Estimates, from a fitted model

Columns: ML-estimated Debye temperature θ_D [kelvin]; ML-estimated formation enthalpy [eV/atom]
BaCaSi: 245 -0.50
Mo0.69Hf0.31: 338 -0.07
CoVGe: 460 -0.35
Li0.08K0.92AsSe2: 162 -0.67
PtZnTa (space group Pnma): 281 -0.51
RuYGe3: 302 -0.62
GdCaP: 287 -1.16
K4Co4Ni: 161 0.18
Be13Ba: 833 0.00
Sn2PtAu: 187 -0.41
Ba3PH2: 204 -0.83
LiLuGe: 327 -0.75
Ba3Mg3TeP2O14: 423 -2.88
Ca2Cs3H7: 234 -0.46
KRu2O6: 320 -1.15
V0.8Pd0.2: 425 -0.14